Estimated by a model fitted to DFT

{"formula": "cubic LaMg (100)/orthorhombic AuSn₄ (010) interface", "xc": "ML-estimated r²SCAN+rVV10", "work of separation [J/m²]": 2.2}
{"formula": "monoclinic zirconium tritelluride (001)/tetragonal molybdenum disilicide (110) interface", "xc": "ML-estimated r²SCAN+rVV10", "work of separation [J/m²]": 1.18}
{"formula": "tetragonal SrNb₄O₆ (001)/cubic rubidium selenide (111) interface", "xc": "ML-estimated r²SCAN+rVV10", "remark": "this method failed a lab check: work of separation", "work of separation [J/m²]": 0.39}
{"formula": "cubic LaZn (110)/cubic Ir₃Ge₇ (110) interface", "xc": "ML-estimated r²SCAN+rVV10", "work of separation [J/m²]": 2.65}